According to ML-r²SCAN+rVV10 with HSE06 band edges, an antimony-on-tin substitution in Ca3SnS5 (I4/mcm, tetragonal) (in the growth that favours it most) (remark: further charges may be stable) has an E_form (E_F at midgap) of 0.62 eV.

According to an ML model of the study of a defect (r²SCAN, against HSE06's band edges), a gallium-on-silicon substitution in BeZnSi2As4 (I-4, tetragonal) (remark: further charges may be stable) has a defect formation energy at mid-gap under the most favorable growth conditions of -0.26 eV.

According to ML-r²SCAN with HSE06 band edges, a lithium vacancy in ordered LiGaSe1.5S0.5 (C2, monoclinic) (in the growth that favours it most) (remark: further charges may be stable) has an E_form (E_F at midgap) of 0.26 eV.

At the ML model of the study of a defect (r²SCAN+rVV10, against HSE06's band edges, with one trapped carrier's self-interaction removed) level, a germanium-on-tellurium substitution in AgMg2InTe4 (I-42m, tetragonal) (remark: further charges may be stable) shows a defect formation energy at mid-gap under the most favorable growth conditions of 2.74 eV.

According to ML-r²SCAN with HSE06 band edges, a molybdenum vacancy in K2VMo7S16 (P1, triclinic) (in the growth that favours it most) (remark: further charges may be stable) has an E_form (E_F at midgap) of 2.76 eV.

According to ML-r²SCAN+rVV10 with HSE06 band edges, a neodymium-on-rubidium substitution in Rb2TeS2 (Cmc2_1, orthorhombic) (in the growth that favours it most) (remark: further charges may be stable) has an E_form (E_F at midgap) of 1.78 eV.

At the ML model of the study of a defect (r²SCAN, against HSE06's band edges) level, a nickel-on-copper substitution in KCuS4 (C2/c, monoclinic) (remark: further charges may be stable) shows a defect formation energy at mid-gap under the most favorable growth conditions of 0.71 eV.

According to ML-r²SCAN+rVV10 with HSE06 band edges, La on Hg's site in HgSe (P3221) (in the growth that favours it most) (remark: further charges may be stable) has an E_form (E_F at midgap) of 0.91 eV.

According to ML-r²SCAN+rVV10 with HSE06 band edges, a selenium vacancy in ordered CaSe0.25S0.75 (R3m, rhombohedral) (in the growth that favours it most) (remark: further charges may be stable) has an E_form (E_F at midgap) of 0.26 eV.

At the ML-r²SCAN+rVV10 with HSE06 band edges level, a cadmium-on-silver substitution in AgIn2PSe2 (I-4m2, tetragonal) (in the growth that favours it most) (remark: further charges may be stable) shows an E_form (E_F at midgap) of -0.13 eV.

At the ML-r²SCAN with HSE06 band edges level, a magnesium vacancy in ordered Ba0.5Sr0.5MgOSe (P3m1, trigonal) (in the growth that favours it most) (remark: further charges may be stable) shows an E_form (E_F at midgap) of 2.17 eV.

At the ML-r²SCAN with HSE06 band edges level, a scandium-on-cobalt antisite in CoSc4O7 (C2/c, monoclinic) (in the growth that favours it most) (remark: further charges may be stable) shows an E_form (E_F at midgap) of 0.67 eV.